# Properties predicted by machine learning for real and hypothetical materials

tetragonal Sr5Ga2Zn (space group #140) was studied in ML-r²SCAN, where its plasma frequency equals 1.99 eV.
orthorhombic Y3PtZn3 (space group #44) was studied in ML-r²SCAN, where its plasma frequency equals 3.37 eV.
Within ML-r²SCAN, tetragonal RhAu6Zn (space group #123) is found to have a plasma frequency of 5.20 eV.
hexagonal Y2Ga3Ru (space group #194) was studied in ML-r²SCAN, where its plasma frequency equals 2.74 eV.